Estimates, from a fitted model

# ML-estimated fundamental band gap [eV]; ML-estimated melting point T_m [K]; ML-estimated incompressibility [GPa]
EuYCsSe₃: 2.09, 1600, 33.3
AlSb₂S₆Ag: 1.73, 880, 30.7
SrSmCsTe₃: 2.25, 1500, 23.0
Al₁.₆In₃₀.₄Ir₆S₂₁: 1.50, 1200, 61
Mn₂Li₂Se₃O₁₂: 3.15, 970, 48.2
CsCaP: 1.92, 1300, 25.0
Tb₂SiO₇C: 6.32, 1700, 139
In₁.₈Cr₀.₂O₃: 3.06, 2000, 181